Estimated by a model fitted to DFT

| crystal | space group | system | method | result |
|---|---|---|---|---|
| polar orthorhombic HfO2 | - | Be_Hf-Cu_i complex | estimated HSE06 | binding energy (positive if they attract) (Fermi level at mid-gap) 1.63 eV |
| 4H-SiC | - | complex of an Au atom occupying a C site and Cl substituting for C | ML-HSE06 | binding energy (positive if they attract) (Au_C(-2) + Cl_C(0) → Au_C–Cl_C(-2)) 1.87 eV |
| alpha-GaN | - | interstitial Ga in the first coordination shell of C at an interstitial site | estimated HSE06 | binding energy in the neutral charge state 2.78 eV |
| α-quartz SiO2 | - | nearest-neighbour pair of a single Be interstitial and the Be-on-Si substitution | estimated HSE06 | E_B (neutral) 9.37 eV |
| c-Si | - | nearest-neighbour pair of Be occupying one Si site and Si at an interstitial site | ML-HSE06 | binding energy at E_F = the valence band's top 3.23 eV |
| bixbyite In2O3 | Ia-3 | Nb on In's site next to interstitial H | ML-HSE06 | stabilization energy of the pair in Nb_In(+2) + H_i(+1) + 2 e⁻ → Nb_In–H_i(+1) -0.47 eV |
| wurtzite ZnO | - | Li occupying one Zn site adjacent to the Cr interstitial | ML-predicted HSE06 | neutral-state association energy 3.32 eV |
| zinc-blende GaAs | F-43m | Zr at a site normally held by Ga paired with Be substituting for Ga at nearest-neighbour distance | ML-HSE06 | reaction energy gain for Be_Ga(-1) + Zr_Ga(+1) → Be_Ga–Zr_Ga(0) 0.31 eV |